Estimates, from a fitted model

For each compound: ML-estimated enthalpy of formation [eV atom⁻¹]; ML-estimated highest Raman-active frequency [cm⁻¹]; ML-estimated Debye temperature [K]
CdCl3Na (space group Pnma, no. 62): -1.6, 260, 210
Ni2Pt: -0.09, 263, 350
BrCeO: -3.3, 407, 250
cerium(IV) germanate: -2.8, 760, 440
Ge3Sc5: -1.0, 302, 430
Co0.92Mn0.08Cl2: -1.1, 353, 210
LiMg2: -0.06, 307, 400
Co3CrS6: -0.62, 411, 390
GaN0.9604O0.0196: -0.76, 703, 630
AlHf3 (space group Pm-3n, no. 223): -0.26, 276, 270
CrCu (space group P4/nmm, no. 129): 0.11, 266, 430
cesium hexafluorostannate: -3.0, 564, 170
LaNi7Sr: -0.18, 271, 300
Eu2F6Mg (space group P-3m1, no. 164): -4.1, 438, 350
GaIn7Sb8: -0.15, 201, 210
MoO4: -1.3, 1087, 240
Na3P7 (space group P212121): -0.36, 535, 300
H2Li2MoO5: -1.9, 2117, 360
Mo3N2 (space group Pnma): -0.38, 623, 560
Si2Ti5: -0.61, 406, 510
B3Fe4: -0.31, 758, 670
CaFGaO4Si: -3.1, 973, 580
O7P2S2: -1.7, 1214, 310
ScAg3F6: -2.4, 528, 210
copper(I) fluoride: -1.2, 282, 230
Fe3Pd0.0439Au1.0541: 0.07, 269, 270
dysprosium oxyfluoride: -4.2, 509, 400
Ge2Te5Y2: -0.9, 194, 200
AuS4Sb: -0.12, 417, 180
AuGe2: 0.01, 217, 240
Ir2PPd: -0.35, 406, 250
GaI4Rb: -1.0, 215, 110